Machine-learning estimates, not calculations

Within surrogate r2SCAN+rVV10, Ga(010) on NiGe(210) (MnP structure) (remark: this method has passed no lab check, and failed one on pairs that react) is found to have a work of separation (WoS) of 1.9 J m⁻².